Crystal  Space group  Case  Theory  Remark  Result
Ba$_2$ZrSe$_4$ (barium zirconium selenide)  #11  -  ML-r²SCAN+rVV10  -  electron band mass 0.98 m_0
Y$_2$CoIrO$_6$ (yttrium cobalt iridium oxide)  #14  -  ML-HSE  -  ion-clamped dielectric constant 5.59
HgNi$_{15}$TiSi$_7$O$_{32}$  #8  -  ML-HSE06, on the structure from r²SCAN+U  -  ion-clamped dielectric constant 3.89
ScAl$_3$(100) (Pm$\bar{3}$m) on CdBr$_2$(0001) (P6$_3$mc) [4H polytype]  -  -  ML-r²SCAN+rVV10 with HSE06 band edges  this method failed a lab check  Schottky barrier to the conduction band -0.02 eV
Ni$_2$TiSi (nickel titanium silicide)  #4  -  ML-r²SCAN  -  ħω_p 1.78 eV
ordered Mg$_{0.5}$Hg$_{0.5}$S  #26  As$_{\mathrm{S}}$ defect  ML-r²SCAN with HSE06 band edges  further charges may be stable  (1+/0) charge transition level above the VBM 0.86 eV
intermetallic Rh$_9$Mo$_4$Zn  #194  -  ML-r²SCAN  -  E$_{form}$ -0.23 eV per atom
intermetallic TiW$_3$In (101)  #129  -  ML-r²SCAN  -  work function 4.10 eV
RbTlF2  Pmc21  -  ML-HSE  -  predicted bandgap 3.91 eV
VO(OH)$_2$ (oxovanadium(IV) hydroxide)  #15  -  ML-r²SCAN+U  -  predicted bandgap 1.69 eV
CsYSiSb4Se10  R-3m  -  ML-r²SCAN+rVV10  -  effective mass of a hole (m*$_h$) 1.04 m_0
amorphous Si93La7 oxynitride with 11% N  -  -  ML-r²SCAN+rVV10  a learned potential made the glass  Young's modulus 81 GPa